Estimates from a network trained on simulations

Q: What does ML-LDA give for the orthorhombic Pd$_3$Cu$_2$B(151) surface in #65?
A: The WF is 5.1 eV.

Q: What does ML-r2SCAN+rVV10 give for amorphous zirconium titanium niobium oxide (Ti/(Zr+Ti+Nb) = 0.36, Nb/(Zr+Ti+Nb) = 0.17) (remark: a learned potential made the glass)?
A: The E$_{form}$ is -3.4 eV/atom.

Task: estimate the ML-r2SCAN result for the tetragonal Fe$_3$Co$_4$(100) surface in #141.
Answer: γ$_{surf}$ 2.7 J/m2

Task: estimate the ML-r2SCAN result for the cubic Hf$_6$Ni$_{16}$Si$_7$(100) surface in #225.
Answer: γ$_{surf}$ 2.6 J/m2

Task: estimate the ML-HSE06 + SOC result for gallium arsenide/Hg$_{0.375}$Mg$_{0.625}$S$_{0.625}$Se$_{0.375}$, strained to InP (001) (remark: this method failed a lab check).
Answer: CBM of Hg$_{0.375}$Mg$_{0.625}$S$_{0.625}$Se$_{0.375}$ relative to GaAs -0.1 eV

Q: What does ML-r2SCAN give for a crystalline tantalum carbide gate electrode on a-HfSiO$_4$, interfacial oxygen 7 nm⁻² (remark: a learned potential made the glass; this method failed a lab check)?
A: The effective work function is 4.4 eV.

Task: estimate the ML-r2SCAN result for TaNb2Al in Cmmm.
Answer: shear modulus 60 GPa

Q: What does ML-r2SCAN give for the (001) surface of Gd2GeO5 in Pnma?
A: The ionization potential (IP) is 5.5 eV.

Task: estimate the ML-r2SCAN result for the neutral O vacancy in orthorhombic Mg$_{29}$Mn$_8$Sc$_2$O$_{40}$ in #25 (O-rich).
Answer: formation energy E$_f$ 6.0 eV

Task: estimate the ML-r2SCAN+rVV10 result for the (114) surface of Sc2SiTe in I41/amd.
Answer: WF 4.2 eV

Q: What does ML-r2SCAN with hybrid band edges give for the gallium nitride–a-Si$_{0.5}$Y$_{0.5}$O$_{1.5}$N$_{0.17}$ interface (remark: a learned potential made the glass; this method failed a lab check)?
A: The conduction band offset (barrier for electrons) is 2.6 eV.

Q: What does an ML model of the study of adsorption in HSE06 (starting from r2SCAN's structures) give for the tetragonal LuCuO$_2$(101) surface in #131?
A: The H adsorption energy (HSE06) is 0.4 eV.

Task: estimate the ML-HSE06 + SOC result for AlAs$_{0.5}$Sb$_{0.5}$/Zn$_{0.625}$Mg$_{0.375}$Se$_{0.75}$Te$_{0.25}$, strained to GaAs (001) (remark: this method failed a lab check).
Answer: VBM of AlAs$_{0.5}$Sb$_{0.5}$ relative to Zn$_{0.625}$Mg$_{0.375}$Se$_{0.75}$Te$_{0.25}$ 1.0 eV

Task: estimate the ML-r2SCAN result for monoclinic Na$_2$S$_2$O$_7$ in #15.
Answer: electron effective mass m* 0.6 m₀

Q: What does ML-r2SCAN+rVV10 with HSE06 band edges give for calcium (111) deposited on strontium fluoride (110) (fluorite type)?
A: The electron Schottky barrier is 1.4 eV.

Task: estimate the ML-r2SCAN+rVV10 result for the triclinic MnAu$_2$GeSe$_4$(001) surface in #2.
Answer: ionization potential (IP) 5.6 eV